1. Sc₂NH₃ (space group #12): ML-r2SCAN with spin–orbit coupling conduction-electron spin splitting 0.0 meV
2. SrGa₂Au₂O₇ (space group #63): ML-r2SCAN with spin–orbit coupling conduction-electron spin splitting 0.0 meV
3. SrCaHgAs₂ (space group #36): ML-r2SCAN with spin–orbit coupling conduction-electron spin splitting 0.0 meV
4. SrPoO₃ (space group #14): ML-r2SCAN with spin–orbit coupling conduction-electron spin splitting 0.0 meV
5. Ba₈Te₄O₃S (space group #166): ML-r2SCAN with spin–orbit coupling conduction-electron spin splitting 0.0 meV
6. SiLaCuS3 (space group Pnma): ML-r2SCAN with spin–orbit coupling conduction-electron spin splitting 0.0 meV
7. Na₂SiS₃ (space group #14): ML-r2SCAN with spin–orbit coupling conduction-electron spin splitting 0.0 meV
8. SrNa2O4 (space group I41/a): ML-r2SCAN with spin–orbit coupling conduction-electron spin splitting 0.0 meV
9. GaGeH3CO3 (space group P21): ML-r2SCAN with spin–orbit coupling conduction-electron spin splitting 0.0 meV
10. BeAlO₂(OH) (space group #160): ML-r2SCAN with spin–orbit coupling conduction-electron spin splitting 0.0 meV
11. Li₄CdV₅O₁₅F (space group #14): ML-r2SCAN with spin–orbit coupling conduction-electron spin splitting 0.0 meV
12. SrV2O6 (space group Pmma): ML-r2SCAN with spin–orbit coupling conduction-electron spin splitting 0.0 meV
13. Y₃Ga₃B₂O₁₂ (space group #13): ML-r2SCAN with spin–orbit coupling conduction-electron spin splitting 0.0 meV
14. BaTa₂F₁₂ (space group #1): ML-r2SCAN with spin–orbit coupling conduction-electron spin splitting 13.5 meV
15. Cs₂Au₄S₃ (space group #59): ML-r2SCAN with spin–orbit coupling conduction-electron spin splitting 0.0 meV
16. NaBeSb (space group #62): ML-r2SCAN with spin–orbit coupling conduction-electron spin splitting 0.0 meV
17. Cu₂Ge₂CS₃ (space group #5): ML-r2SCAN with spin–orbit coupling conduction-electron spin splitting 0.3 meV
18. Ca₄FeO(PO₄)₃ (space group #11): ML-r2SCAN with spin–orbit coupling conduction-electron spin splitting 0.0 meV
19. SrTeS₃ (space group #14): ML-r2SCAN with spin–orbit coupling conduction-electron spin splitting 0.0 meV
20. Cs7K3Be3Zn2I8Br12 (space group R3): ML-r2SCAN with spin–orbit coupling conduction-electron spin splitting 0.0 meV
21. Cs3Rb4InI6Cl2 (space group P4/mmm): ML-r2SCAN with spin–orbit coupling conduction-electron spin splitting 0.0 meV
22. Cs₄PdP₂S₈ (space group #2): ML-r2SCAN with spin–orbit coupling conduction-electron spin splitting 0.0 meV
23. NH₄GaBP₂O₈(OH) (space group #14): ML-r2SCAN with spin–orbit coupling conduction-electron spin splitting 0.0 meV
24. BaMgSnS₄ (space group #9): ML-r2SCAN with spin–orbit coupling conduction-electron spin splitting 0.0 meV
25. TlAsH2Br8 (space group P-1): ML-r2SCAN with spin–orbit coupling conduction-electron spin splitting 0.0 meV
26. antimonic sulfide (space group #12): ML-r2SCAN with spin–orbit coupling conduction-electron spin splitting 0.0 meV
27. Na₄Si₃P₄PbO₂₀ (space group #15): ML-r2SCAN with spin–orbit coupling conduction-electron spin splitting 0.0 meV
28. C₈H₇N₃O₃ (space group #9): ML-r2SCAN with spin–orbit coupling conduction-electron spin splitting 0.0 meV
29. CsUO₃Cl (space group #11): ML-r2SCAN with spin–orbit coupling conduction-electron spin splitting 0.0 meV
30. Na₄SeS₃ (space group #2): ML-r2SCAN with spin–orbit coupling conduction-electron spin splitting 0.0 meV
31. Rb₂SrSnTe₄ (space group #14): ML-r2SCAN with spin–orbit coupling conduction-electron spin splitting 0.0 meV
32. BeZrSiO₅ (space group #14): ML-r2SCAN with spin–orbit coupling conduction-electron spin splitting 0.0 meV